Properties predicted by machine learning for real and hypothetical materials (not first-principles results):

- cubic Na3YS3 (P2_13): ML-HSE06 high-frequency dielectric constant 4.14
- cubic Cu (Fm-3m), dilute W impurity: ML-r2SCAN enthalpy of solution from the pure element 2.58 eV
- Sb(0001)–A-type sesquioxide-structured La2O3(0001) interface: ML-r2SCAN+rVV10 with HSE06 band edges barrier height ΦBn 3.14 eV
- Rh(111) on MgTiO3(10−14) (ilmenite structure): ML-r2SCAN+rVV10 (remark: this method failed a lab check) work of separation (WoS) 1.26 J m⁻²
- rhombohedral BaCaNI (R3m): ML-r2SCAN clamped-ion permittivity ε∞ computed with the r2SCAN functional 5.35
- Pt(111)–X1 oxyorthosilicate-structured La2SiO5(−101) interface: ML-r2SCAN+rVV10 with HSE06 band edges barrier height ΦBn 3.75 eV
- Gd3NiGaS7 (P-1): ML-r2SCAN and HSE06 high-frequency dielectric constant 6.46
- tetragonal Cs3SrAg2(SCN)7 (I-42m): ML-HSE06 predicted band gap 4.61 eV
- Sr2MgSi2O7 (P21), (10-1) surface, from the bulk band edges: ML-HSE06 VBM depth below vacuum 7.65 eV
- Mn2RhZn3 (R-3m), (10-17) surface: ML-r2SCAN vacuum work function 4.18 eV
- Ag(100) (Fm-3m)/InS(010) (Pnnm) interface: ML-r2SCAN+rVV10 (remark: this method failed a lab check) work of interfacial separation 1.25 J m⁻²
- tetragonal Hf6AlV4Si2Ge5 (P4mm): ML-r2SCAN, quasi-harmonic to first order average linear CTE at 300 K (r2SCAN) 8.1 ×10⁻⁶ K⁻¹